ML-r2SCAN meta-GGA predicts that tetragonal GeInMg2Rh4 (P4/mmm) has a position of the lowest plasmon resonance of 17.5 eV.

ML-r2SCAN meta-GGA predicts that LaCu2Zn5 (Immm) has a position of the lowest plasmon resonance of 12.4 eV.

ML-r2SCAN meta-GGA predicts that orthorhombic Ag2Sc3Y (Pmc21) has a position of the lowest plasmon resonance of 11.9 eV.

ML-r2SCAN meta-GGA predicts that orthorhombic Ca2CoGaIn8Mg2 (Imma) has a position of the lowest plasmon resonance of 11.7 eV.

ML-r2SCAN meta-GGA gives hexagonal ordered Cu2RhGa0.5Al0.5 (P-6m2) a position of the lowest plasmon resonance of 15.5 eV.

ML-r2SCAN meta-GGA gives orthorhombic MgPt3Ti2 (Cmmm) a position of the lowest plasmon resonance of 12.6 eV.

ML-r2SCAN meta-GGA gives orthorhombic CaP3 (Amm2) a position of the lowest plasmon resonance of 13.1 eV.

ML-r2SCAN meta-GGA predicts that tetragonal Cr2Cu6Rh4Sr3 (I4/mmm) has a position of the lowest plasmon resonance of 9.6 eV.